Estimates, from a fitted model

# ML-estimated refractive index; ML-estimated thermal conductivity [W/(m K)]; ML-estimated Debye temperature [K]
InNa5Se4 is 2.10, 1.38, 213
O5PdSSi is 1.78, 6.5, 338
Ag0.3Na1.7O [Fm-3m, #225] is 1.77, 2.63, 381
Gd2CrO6 is 2.19, 2.84, 361
AuF16Li3P2 is 1.36, 1.31, 255
Al2SiO4.09F1.9H0.1 is 1.60, 9.7, 836
Ba0.872Ca0.983Sr0.147C1.5Hf0.5O6 [P321] is 1.74, 1.53, 384
Al2Mn3Se12Si3 [Ia-3d, #230] is 2.67, 1.42, 241
Ba2Cl2GeO3 is 1.74, 1.78, 260
Fe0.7Mg0.2Mn0.096Pt0.004O2H2 is 1.73, 2.99, 492
Cd0.25Mn0.75Te is 2.74, 2.09, 155
CaBr2(H2O)2 is 1.68, 1.45, 242
Fe2O12Si3Sr3 is 1.85, 5.3, 597
Sn(ScF4)F is 1.66, 1.48, 302
AsMn3O11RbTi is 2.14, 2.08, 434
PbH2CClO3 is 1.90, 1.06, 234